Neural-network predictions for known or invented materials.

When the Y$_{4}$RhMg$_{2}$Al (01$\bar{1}$2) surface (R$\bar{3}$m) is calculated with ML-r²SCAN, the vacuum work function is 3.06 eV. When Pm$_{2}$Ni$_{9}$Ti$_{8}$Ru$_{4}$O$_{36}$ (Immm) is calculated with ML-r²SCAN, the B$_{0}$ is 214 GPa. We ran ML-r2SCAN+U and HSE06 on tetragonal spinel MnV$_{2}$O$_{4}$ (I4$_{1}$/a) and found that its ε$_{∞}$ is 4.73. We ran ML-r2SCAN+rVV10 with HSE06 band edges on P63/mmc AlTi4N3(0001) on P63mc AlN(10-10) (remark: this method failed a lab check) and found that its φ$_{Bn}$ is 2.44 eV. When NbPdPt (Cmcm) is calculated with ML-r²SCAN, the B$_{0}$ is 236 GPa. We ran an ML model of a learned potential on amorphous V80Mg20 oxynitride with 18% N and found that its density is 4.23 g cm⁻³. We ran ML-r²SCAN on amorphous SiO2/HfO2 with an oxide layer of 75% B and 25% Nd (remark: a learned potential made the glass; this method failed a lab check; the HfO2 is largely crystalline) and found that its Vth change is -0.312 V. We ran ML-r²SCAN on a germanium-site vacancy in antifluorite dicalcium germanide (remark: further charges may be stable) and found that its (0/1-) acceptor level above the valence band is 1.20 eV. When CaTh3O7 (P6322) is calculated with ML-r²SCAN, the ε$_{∞}$ is 4.27. When the (001) surface of Ba2BeN2 (I4/mmm) (from the bulk band edges) is calculated with ML-HSE06, the ionization potential (IP) is 1.91 eV. We ran ML-r2SCAN with HSE06 band edges on a substitutional oxygen impurity at the arsenic site in InAl$_{3}$As$_{4}$ (P$\bar{4}$3m) (in the growth that favours it most) (remark: further charges may be stable) and found that its formation energy with the Fermi level at midgap is 2.84 eV. When RhSiTe (R$\bar{3}$m) is calculated with ML-r²SCAN, the shear modulus of elasticity is 21.4 GPa.